Crystal & Space group & Method & Static relative permittivity \\
\hline
LaTiSbO6 & P-31c & ML-r²SCAN & 21.6 \\
AgZnAlTe$_3$ & P1 & ML-r2SCAN and r2SCAN+rVV10 & 9.9 \\
MgV5O10 & P21/c & ML-r2SCAN+U and PBEsol+U & 26.3 \\
AlNbPdO6 & P42nm & ML-r2SCAN+U and HSE06 & 20.9 \\
LiEu(SO$_4$)$_2$ & P-4n2 & ML-r2SCAN+U and HSE06 & 8.1 \\
K3BSe3 & P63/m & ML-r2SCAN and PBEsol+U & 6.46 \\
hexagonal GdInO$_3$ & - & ML-r²SCAN & 13.0 \\
RaSr4Al2Cl13 & P-1 & ML-r2SCAN and r2SCAN+rVV10 & 7.8 \\